{"compound": "Ca2PtGe3", "space_group": "Fmmm", "method": "ML-r²SCAN", "Drude plasma energy ħΩ_p [eV]": 3.3}
{"compound": "two-layer Ta3GeTe6", "method": "ML-r2SCAN+rVV10", "remark": "this method failed a lab check", "energy per unit area required to separate the layers [J m⁻²]": 0.36}